{"formula": "amorphous 93ZnO-7In2O3 (mol%)", "xc": "ML-DFT (r2SCAN)", "remark": "a learned potential made the glass", "zero-frequency dielectric constant": 12.8}